Estimates, from a fitted model

Table. ML-estimated Debye temperature [kelvin].
YbFe2: 272
Pr2Pt2O7: 412
Cu2.06Zn1.02Ge0.513As0.057Si0.41Se4: 266
EuCo2Cu3: 288
NdSiNi2 [P6222]: 284
VRh3P: 318
La7Pt3: 161
Fe4Re2Te8: 161
Ca2AuGe3: 279
Cr2MnSe4: 255
ErCuAs: 308
ZnGdCuPt3: 256
GeCr2: 439
cubic Pt1.8Co0.2 [Pm-3m, No. 221]: 258
LaMn0.4Cu3.6P3 [P4/nmm]: 329
La3Au4: 150